| Crystal | Symmetry | System | Method | Remark | Result |
|---|---|---|---|---|---|
| SrSnO3/K0.5Na0.5Nb0.5Sb0.5O3 heterojunction, (001) orientation, at the in-plane lattice constant of AgTaO3 | - | - | an ML model of a dielectric-dependent hybrid + spin-orbit coupling | this method failed a lab check | conduction band offset ΔEc (positive if lower in SrSnO3) 0.34 eV |
| melt-quenched amorphous Si0.74Mg0.18B0.08OxNy (N/(N+O) = 0.71) | - | - | ML-r²SCAN+rVV10 | a learned potential made the glass | density ρ 2.85 g/cm3 |
| TiC (100) (Fm-3m)/AlTi4N3 (0001) (P63/mmc) | - | - | ML-r²SCAN+rVV10 | this method failed a lab check | ideal work of separation 4.17 J/m^2 |
| MgBe6C2N2 | I4/mmm, no. 139 | (101) slab | an ML model of the study of adsorption in HSE06+D4 (starting from r²SCAN's structures) | - | adsorption energy E_ads of OH calculated using HSE06 with the D4 dispersion correction -0.28 eV |
| crystalline ScZn on amorphous Al2O3 | - | - | ML-r²SCAN | a learned potential made the glass | work per unit area to separate the interface without relaxation 3.57 J/m^2 |
| SnF3 | Fm-3m, no. 225 | neutral F-site vacancy, F-rich | ML-r²SCAN+rVV10 | - | defect formation energy 4.30 eV |
| BaLa2CrN4 | Cmcm, no. 63 | - | ML-r²SCAN | - | unscreened plasma frequency 1.30 eV |
| Co(0001) on BaF2(111) (fluorite structure) | - | - | ML-r²SCAN+rVV10 with HSE06 band edges | - | Ec − EF at the interface 3.29 eV |
| amorphous Sb24Si10Te58Ga8 | - | - | ML-HSE06 | a learned potential made the glass | predicted Eg (without band tails) 1.48 eV |
| Zn2FeNi2 | I4/m, no. 87 | - | ML-r²SCAN, quasi-harmonic to first order | - | mean linear thermal expansion coefficient at 300 K from r2SCAN 14.1 ppm/K |
| amorphous Ca30Si26N26B18 oxide | - | - | ML-r²SCAN with HSE06's shift | a learned potential made the glass; this method failed a lab check | predicted band gap energy by the Tauc method 4.97 eV |
| LiNiSbO4 | Imma | neutral O vacancy, O-rich | ML-r²SCAN+U | - | defect formation energy 3.67 eV |
| Si0.625Ge0.34375Sn0.03125/Ge heterojunction, (001) orientation, at the in-plane lattice constant of GaAs | - | - | ML-HSE06 + spin-orbit coupling | this method failed a lab check | conduction band offset ΔEc (positive if lower in Si0.625Ge0.34375Sn0.03125) 0.35 eV |
| Ni2AuAl | P4/mmm | (105) surface | ML-r²SCAN | - | ΔE_O* (r2SCAN) -0.43 eV |
| KCa2Nb3O10 | P21, no. 4 | - | ML-r²SCAN | - | shear modulus μ 46.5 GPa |
| a-Y0.8Ta0.2O1.7/4H-SiC interface | - | - | ML-r²SCAN with hybrid band edges | a learned potential made the glass; this method failed a lab check | electron injection barrier 0.15 eV |
| MnDy2O4 | Fd-3m, no. 227 | (100) slab | ML-r²SCAN+U | 4f levels left out | VBM depth below vacuum 4.24 eV |
| Mg4NF5 | C2/m, no. 12 | - | ML-r²SCAN | - | electron band mass 0.49 m_0 |
| a-Co19Fe50Zr31 | - | - | ML-r²SCAN | a learned potential made the glass | density ρ 7.47 g/cm3 |
| a-B0.7Ta0.3O1.8/Si interface | - | - | ML-r²SCAN with hybrid band edges | a learned potential made the glass; this method failed a lab check | electron injection barrier 1.29 eV |
| SrRuO3 (101) (Pnma)/Ti3Se4 (11-20) (P63/m) | - | - | ML-r²SCAN+rVV10 | this method failed a lab check | ideal work of separation 1.94 J/m^2 |
| K4Na2Cd5Br4Cl12 | P-1, no. 2 | - | ML-r²SCAN+rVV10 | - | shear modulus μ 10.5 GPa |
| amorphous Ta72As28 oxynitride with 5% N | - | - | ML-r²SCAN+rVV10 | a learned potential made the glass | density ρ 6.69 g/cm3 |
| melt-quenched amorphous Bi0.57Si0.43OxNy (N/(N+O) = 0.2) | - | - | ML-r²SCAN+rVV10 | a learned potential made the glass | ΔEf -1.83 eV atom⁻¹ |